{"formula": "orthorhombic Nd₃InS₆", "sg": "Pnnm", "xc": "ML-r2SCAN", "elastic constant C12 [GPa]": 51}
{"formula": "SrOs2", "sg": "Fd-3m", "xc": "ML-r2SCAN", "elastic constant C12 [GPa]": 144}